Approximate values from a learned model for materials that may not exist (not calculations)

Crystal	Space group	Theory	Result
As3MoNi3	Pmm2	ML-r2SCAN+rVV10	interband ε2 (2 eV) 20.1
BaScVF7	C2/c	ML-HSE	refractive index 1.529
Mg4Hg3Se8	C2/m	ML-r²SCAN	universal anisotropy index 0.80
Mg2NSn	Cmcm	ML-r2SCAN+rVV10	rms Fermi velocity 10.8 ×10⁵ m/s